# Values estimated by a neural network for real and hypothetical materials

| Compound | Space group | Functional | Mean atomic volume [Å³/atom] |
|---|---|---|---|
| Ba2RhAu | Amm2 | ML-revTPSS | 30.3 |
| HfNb₃₉SiGe₁₀ | R3̄, No. 148 | ML-r²SCAN | 17.3 |
| Rb₃U₃MgSe₈ | R3̄m, No. 166 | ML-r2SCAN+rVV10 | 32.2 |
| SrCuZn(VO₄)₂ | P1̄, No. 2 | ML-r2SCAN+U | 12.6 |